Machine-learning estimates, not calculations

compound & system & method & binding energy (positive if they attract) (C_O(0) + N_O(0) → C_O–N_O(0)) [eV] \\
\hline
α-quartz GeO$_2$ & C dopant on an O site adjacent to a N dopant on an O site & surrogate hybrid DFT (HSE06) & 2.08 \\